Neural-network predictions for known or invented materials:

We ran ML-r2SCAN+rVV10 on Sc<sub>11</sub>GeTe<sub>4</sub>P<sub>3</sub>Rh<sub>10</sub> (#44) and found that its plasma frequency along the direction where it is lowest is 1.26 eV.
When Zr2Ir5Ge5 (Pmmm) is calculated with ML-r²SCAN, the plasma frequency along the direction where it is lowest is 2.14 eV.
We ran ML-r²SCAN on Hf<sub>3</sub>Zr<sub>8</sub>Ti<sub>12</sub>Mn<sub>3</sub>Cu (#6) and found that its plasma frequency along the direction where it is lowest is 1.33 eV.
We ran ML-r²SCAN on Fe<sub>2</sub>Ni<sub>5</sub>Ir<sub>2</sub> (#2) and found that its plasma frequency along the direction where it is lowest is 3.15 eV.
We ran ML-r²SCAN on V5Mo4Zn (P4/mmm) and found that its plasma frequency along the direction where it is lowest is 2.85 eV.
We ran ML-r²SCAN on NiGe2Zn (P6/mmm) and found that its plasma frequency along the direction where it is lowest is 5.70 eV.
When MgCu3 (I4/mmm) is calculated with ML-r²SCAN, the plasma frequency along the direction where it is lowest is 7.89 eV.
When Hf<sub>5</sub>Ti<sub>6</sub>Fe<sub>2</sub>Sn<sub>6</sub>Au (#10) is calculated with ML-r²SCAN, the plasma frequency along the direction where it is lowest is 1.48 eV.